# Predictions of a model fitted to DFT for materials that may not exist (not simulated directly)

crystal & space group & system & method & remark & result \\
\hline
bcc vanadium(111)/wurtz-stannite Cu$_{2}$CdSiS$_{4}$(010) & - & - & ML-r2SCAN+rVV10 & this method failed a lab check & work of separation 2.71 J/m² \\
Hf2Ni on AlGaN2(0001) & - & - & ML-r2SCAN with HSE06 band edges & this method failed a lab check & electron barrier 0.89 eV \\
NaTaBr$_{6}$ & R-3 & - & ML-r2SCAN+rVV10 & - & mean electron effective mass 2.08 electron masses \\
monolayer GaTe on Ti(0001) & - & - & ML-r2SCAN+rVV10 with HSE06 band edges & this method failed a lab check & electron barrier 0.67 eV \\
amorphous In$_{0.37}$Ga$_{0.27}$Mg$_{0.18}$Zn$_{0.18}$O$_{1.32}$ & - & - & ML-r2SCAN+rVV10 & a learned potential made the glass & density 5.68 g/cm³ \\
β-Ga$_{2}$O$_{3}$–β-AlGaO$_{3}$ heterointerface on a (010) β-In$_{0.25}$Ga$_{1.75}$O$_{3}$ substrate & - & - & an ML model of a dielectric-dependent hybrid + SOC & this method failed a lab check & electron barrier from the first layer into the second 1.02 eV \\
Ti$_{4}$Mo$_{3}$Co & R-3m & (11-23) face & ML-r²SCAN & - & work function 3.86 eV \\
Sc$_{2}$Te$_{3}$ & Fddd & - & ML-r2SCAN+D4 & - & estimated band gap 0.26 eV \\
monolayer Bi2Se3 on Mg(0001) & - & - & ML-r2SCAN+rVV10 with HSE06 band edges & this method failed a lab check & electron barrier -0.87 eV \\
Y$_{3}$ScO$_{6}$ & Ia-3 & $\mathrm{Mg_{Y}}$ center, Δμ at the growth limit of lowest defect ΔH$_{f}$ & ML-r2SCAN with HSE06 band edges & further charges may be stable & formation energy with Fermi level in mid gap 0.68 eV \\
Cs$_{2}$CuICl$_{6}$ & I4/mmm & - & ML-r2SCAN+rVV10 & - & hole mass 0.46 m_e \\
Mn$_{2}$VC & P6$_{3}$/mmc & neutral $\mathrm{Va_{V}}$ center, V-rich & ML-r²SCAN & - & formation energy 3.08 eV \\
amorphous Y$_{0.63}$Cu$_{0.28}$Ni$_{0.09}$ & - & - & ML-r²SCAN & a learned potential made the glass & density 5.43 g/cm³ \\
Cu$_{5}$PdPt$_{6}$ & Cmmm & - & ML-r²SCAN & - & estimated band gap 0.00 eV \\
SrTeSe$_{2}$ & Pm & (100) face & ML-r2SCAN+rVV10 & - & ionization potential 5.25 eV \\
KBrO3 & Pnma & - & ML-HSE & - & estimated band gap 6.08 eV \\
Nb$_{3}$Lu/zirconia & - & - & ML-r²SCAN & a learned potential made the glass; this method failed a lab check & effective work function 3.66 eV \\
amorphous Ta$_{0.18}$Te$_{0.29}$S$_{0.53}$ & - & - & ML-r2SCAN+rVV10 & a learned potential made the glass & Young's modulus 25.4 GPa \\
Sc18CrBi3As10P6 & C2/m & As migration by the interstitial mechanism, charge: 2, path: the easiest & ML-r2SCAN+rVV10 on a learned potential's paths & - & migration barrier 0.83 eV \\
amorphous Zn48Ag25Sn16In11 oxide & - & - & ML-r2SCAN+rVV10 & a learned potential made the glass & formation energy -1.43 eV/atom \\
Ca0.5Pb0.5HfO3/LaInO3 on KTaO3(001) & - & - & an ML model of a dielectric-dependent hybrid + SOC & this method failed a lab check & hole barrier from the first layer into the second 0.86 eV \\
La$_{2}$PdIn$_{3}$ & Cm & - & ML-r²SCAN & - & plasma frequency 2.66 eV \\
MgCu$_{2}$/3C-SiC(110) stack & - & - & ML-r2SCAN with HSE06 band edges & this method failed a lab check & electron barrier 0.75 eV \\
Sr$_{3}$Ir/silica & - & - & ML-r²SCAN & a learned potential made the glass; this method failed a lab check & effective work function 2.86 eV \\